Learned estimates of DFT results for real and hypothetical materials (not simulated directly):

Compound  Symmetry  Theory  E_f [eV/atom]
monoclinic B₆Ca₂₁Ge₄Y₅  Pm  ML-DFT (r2SCAN)  -0.27
Ba6RuSb2  P-62m  ML-DFT (r2SCAN)  -0.62
cubic ordered Na₀.₇₅Cs₀.₂₅ZnF₃  Im-3  ML-r2SCAN+rVV10  -2.79
cubic B₆Cr₂N₂₁  Fm-3m  ML-DFT (r2SCAN)  -0.07
cubic Ir₂Na₂O₇  Fd-3m  ML-DFT (r2SCAN)  -1.03
InO(OH)  Pnma  ML-PBE0  -1.47
rhombohedral As₃GeNbO₁₂  R3c  ML-DFT (r2SCAN)  -1.68
tetragonal ordered In₁.₂Ga₀.₈Te₅  P4/m  ML-r2SCAN+rVV10  -0.29